Estimated by a model fitted to DFT

We ran estimated r²SCAN+rVV10 on rhombohedral Ni3C(10-14) on cubic ZrMo2(110) and found that its work of interfacial separation is 4.96 J/m2. When face-centered cubic Al(111) on TiSi2(001) (Fddd) is calculated with estimated r²SCAN+rVV10, the work of interfacial separation is 2.75 J/m2. We ran estimated r²SCAN+rVV10 on Pm-3m TiRe(110) on I4/mmm TiAl3(112) and found that its work of interfacial separation is 4.76 J/m2. When C2/m TiO(001) on Fm-3m CaF2(111) is calculated with estimated r²SCAN+rVV10 (remark: this method failed a lab check: work of separation), the work of interfacial separation is 1.14 J/m2. We ran estimated r²SCAN+rVV10 on body-centered cubic Mo(100) on orthorhombic Nb2B3(010) and found that its work of interfacial separation is 6.86 J/m2. We ran estimated r²SCAN+rVV10 on rhombohedral Y2C(0001) on cubic CoSi(100) and found that its work of interfacial separation is 3.32 J/m2. We ran estimated r²SCAN+rVV10 on hexagonal Hf2S(10-12) on NaCl-type HgPo(110) and found that its work of interfacial separation is 2.67 J/m2. When hexagonal Hf5Si3(10-10) on trigonal Cs2PtC2(10-10) is calculated with estimated r²SCAN+rVV10 (remark: this method failed a lab check: work of separation), the work of interfacial separation is 0.63 J/m2. We ran estimated r²SCAN+rVV10 on MAX-phase Ti2GaN(0001) on SiO2(001) (I-42d) (remark: this method failed a lab check: work of separation) and found that its work of interfacial separation is 3.02 J/m2. When tetragonal Fe2B(101) on tetragonal MnPd(001) is calculated with estimated r²SCAN+rVV10, the work of interfacial separation is 4.03 J/m2. We ran estimated r²SCAN+rVV10 on Pm-3m Cu3Au(100) on R-3m Y2C(10-14) and found that its work of interfacial separation is 2.64 J/m2. When the ZrC(001)/Ag(001) interface is calculated with estimated r²SCAN+rVV10 (remark: this method has passed no lab check, and failed one on pairs that react), the work of separation (WoS) is 1.53 J/m2. We ran estimated r²SCAN+rVV10 on Im-3m Nb(110) on Pm-3m BaSnO3(100) (remark: this method failed a lab check: work of separation) and found that its work of interfacial separation is 3.3 J/m2. We ran estimated r²SCAN+rVV10 on body-centered cubic Na(111) on rhombohedral Th3N4(0001) (remark: this method failed a lab check: work of separation) and found that its work of interfacial separation is 0.6 J/m2. When hexagonal Ru(10-10) on FeB-type TiB(101) is calculated with estimated r²SCAN+rVV10, the work of interfacial separation is 5.24 J/m2. When orthorhombic BeSiN2(010) on orthorhombic ZnGeN2(100) is calculated with estimated r²SCAN+rVV10, the work of interfacial separation is 2.15 J/m2. We ran estimated r²SCAN+rVV10 on cubic MgAg(111) on hexagonal LaZn5(0001) and found that its work of interfacial separation is 2.35 J/m2. When monoclinic TiS3(10-1) on cubic GaAs(110) is calculated with estimated r²SCAN+rVV10, the work of interfacial separation is 0.42 J/m2. We ran estimated r²SCAN+rVV10 on TiSi2(010) (Cmcm) on hexagonal ZrB2(11-20) and found that its work of interfacial separation is 3.76 J/m2. We ran estimated r²SCAN+rVV10 on cubic CoCr2O4(111) on hexagonal K3Sb(0001) and found that its work of interfacial separation is 1.52 J/m2. We ran estimated r²SCAN+rVV10 on B3 AlSb(110) on chalcopyrite AgGaTe2(101) and found that its work of interfacial separation is 0.73 J/m2. When cubic VH2(110) on orthorhombic Zn2SnO4(001) [spinel (100)] is calculated with estimated r²SCAN+rVV10 (remark: this method failed a lab check: work of separation), the work of interfacial separation is 2.3 J/m2. We ran estimated r²SCAN+rVV10 on trigonal SiO2(01-11) on K2NiF4-type Ba2ZrS4(001) and found that its work of interfacial separation is 1.46 J/m2. We ran estimated r²SCAN+rVV10 on MgCu2-type HfMo2(111) on hexagonal WS2(0001) (remark: this method failed a lab check: work of separation) and found that its work of interfacial separation is 1.95 J/m2.